Estimates from a network trained on simulations for materials that may not exist:

We ran ML-r2SCAN meta-GGA on DyCu2O4 (space group Pmc21) and found that its CB1–CB2 separation within the CBM spin channel is 0.1 eV.
We ran ML-r2SCAN+U on BaCuSn2F8 (space group P-1) and found that its CB1–CB2 separation within the CBM spin channel is 2.3 eV.